formula  symmetry  system  functional  remark  result
Ba<sub>3</sub>Sr<sub>3</sub>Ag<sub>8</sub>  Immm, no. 71  -  ML-r²SCAN  -  unscreened Drude plasma energy 3.01 eV
Mg<sub>18</sub>Cd<sub>3</sub>In<sub>3</sub>Cu  P-6m2, no. 187  -  ML-r²SCAN  -  lightness in the CIE L*a*b* color space 93.2
Sn<sub>2</sub>Ru<sub>7</sub>B<sub>8</sub>  P4<sub>2</sub>/m, no. 84  -  ML-r²SCAN  -  ρλ along the most favorable axis 26.7 ×10⁻¹⁶ Ω m²
AgInTeSe  Cc  Ba on Ag's site  ML-r²SCAN+rVV10 with HSE06 band edges  further charges may be stable  transition level ε(+/0) measured down from the CBM 0.01 eV
Sr2Rh4Zn5  Fmmm  -  ML-r²SCAN  -  interband imaginary permittivity ε″ at 1.25 eV 29.7
Ba<sub>4</sub>ZnGe<sub>4</sub>Ir<sub>3</sub>  C2/c, no. 15  -  ML-r²SCAN  -  percentage of solar radiation absorbed by an opaque slab 53.0 %
Ba<sub>2</sub>Mg<sub>6</sub>Al<sub>3</sub>  P-62m, no. 189  -  ML-r²SCAN  -  R(650 nm) 55.1 %
Zr<sub>3</sub>Mg<sub>3</sub>Pd<sub>8</sub>  Immm, no. 71  -  ML-r²SCAN  -  cohesive energy E<sub>c</sub> 4.56 eV atom⁻¹
SrMg<sub>2</sub>InGaCu<sub>2</sub>  P-43m, no. 215  -  ML-r²SCAN  -  R(450 nm) 54.2 %
LaZn<sub>2</sub>NbN<sub>4</sub>  Pmn2<sub>1</sub>, no. 31  -  ML-r²SCAN  -  ΣI_IR 9754 km/mol
LiICl<sub>4</sub> (lithium tetrachloroiodate)  C2/c, no. 15  -  ML-r²SCAN+rVV10 shifted to the HSE06 gap  -  α at 589 nm (direct transitions only) 0.0 per μm
Y<sub>3</sub>Cu<sub>3</sub>Sb<sub>4</sub>  I-43d, no. 220  -  ML-r²SCAN  -  bulk modulus (K) 84 GPa
Sr<sub>2</sub>Mo<sub>3</sub>IrO<sub>9</sub>  P-3m1, no. 164  -  ML-r²SCAN  -  Weiss temperature θ<sub>W</sub> -121 K
Ca<sub>3</sub>BeMnO<sub>6</sub>  R-3c, no. 167  absolute temperature 300 K  ML-r²SCAN+U  -  v<sub>median</sub> of heat-carrying phonons 4.27 km s⁻¹
C<sub>6</sub>H<sub>14</sub>I<sub>4</sub>O<sub>4</sub>S  C2/c, no. 15  -  ML-r²SCAN + SOC  -  conduction-band spin splitting 0.0 meV
Cu3VSe4  P-43m  -  ML-r²SCAN  -  binding energy E<sub>pol</sub> of a hole polaron 3.2 meV